A fitted model's guesses for known or invented materials.

compound; functional; remark; result
InAlAs (In fraction 0.8125)/InAlSb (In fraction 0.4375) heterojunction, (110) orientation, at the in-plane lattice constant of InP; ML-HSE06 + SOC; this method failed a lab check; valence band offset of In0.8125Al0.1875As with respect to In0.4375Al0.5625Sb -0.81 eV
InAlAs (In fraction 0.4375)/CdMgS (Cd fraction 0.875) heterojunction, (001) orientation, at the in-plane lattice constant of InP; ML-HSE06 + SOC; this method failed a lab check; valence band offset of In0.4375Al0.5625As with respect to Cd0.875Mg0.125S 1.23 eV
In0.125Ga0.875As/Al0.25Ga0.75As0.5Sb0.5 on In0.75Al0.25As(001); ML-HSE06 + SOC; this method failed a lab check; valence band offset of In0.125Ga0.875As with respect to Al0.25Ga0.75As0.5Sb0.5 -0.06 eV
In0.375Ga0.625As0.3125P0.6875/In0.5Al0.25Ga0.25P on InAs(110); ML-HSE06 + SOC; this method failed a lab check; valence band offset of In0.375Ga0.625As0.3125P0.6875 with respect to In0.5Al0.25Ga0.25P 0.26 eV
In0.5625Ga0.4375As0.875P0.125/In0.3125Al0.6875As0.0625P0.9375 heterojunction, (001) orientation, at the in-plane lattice constant of AlP; ML-HSE06 + SOC; this method failed a lab check; valence band offset of In0.5625Ga0.4375As0.875P0.125 with respect to In0.3125Al0.6875As0.0625P0.9375 1.02 eV
AlAs0.625Sb0.375/Al0.6875Ga0.3125As on GaAs(001); ML-HSE06 + SOC; this method failed a lab check; valence band offset of AlAs0.625Sb0.375 with respect to Al0.6875Ga0.3125As 0.54 eV
InGaAs (In fraction 0.9375)/AlGaAs (Al fraction 0.25) heterojunction, (001) orientation, at the in-plane lattice constant of AlP0.875Sb0.125; ML-HSE06 + SOC; this method failed a lab check; valence band offset of In0.9375Ga0.0625As with respect to Al0.25Ga0.75As 0.48 eV
AlGaAs (Al fraction 0.625)/In0.5625Al0.25Ga0.1875As0.1875P0.8125 heterojunction, (001) orientation, at the in-plane lattice constant of GaAs0.3125P0.6875; ML-HSE06 + SOC; this method failed a lab check; valence band offset of Al0.625Ga0.375As with respect to In0.5625Al0.25Ga0.1875As0.1875P0.8125 0.12 eV